ML-r²SCAN+rVV10 with HSE06 band edges gives a Se vacancy defect in LiTlTeSe (space group Cc) (remark: further charges may be stable) an ε(0/−1) − E_v of 1.31 eV.